Estimates, from a fitted model

For each compound: ML-estimated isotropic shear modulus [GPa]; ML-estimated formation enthalpy [eV/atom]
Ba0.92Fe4Sb7.97Sn4.03: 43 -0.20
Al$_{3}$C$_{3}$Co$_{2}$Mo$_{4}$: 110 -0.26
FeI$_{3}$: 7.8 -0.30
BaTiV: 14 0.13
Ce$_{2}$Mg$_{5}$Si$_{4}$: 44 -0.48
Fe$_{2}$Nd$_{2}$O$_{7}$Sr: 74 -2.89
O$_{3}$PSr: 33 -3.07
NGe2: 49 0.00
SrCoAs (space group P63/mmc): 35 -0.73
Br$_{2}$O$_{3}$: 11 -0.04
Co$_{0.1}$Ni$_{0.9}$ (space group Fm-3m): 90 -0.03
Ce$_{0.9}$La$_{0.1}$Ni$_{3}$: 43 -0.36
Mn$_{9}$Pd: 66 -0.10
Nd$_{3}$OPSe$_{2}$: 37 -2.47
Cr$_{2}$In$_{2}$Na$_{2}$O$_{8}$Sr: 71 -2.28
Lu2In7: 22 -0.39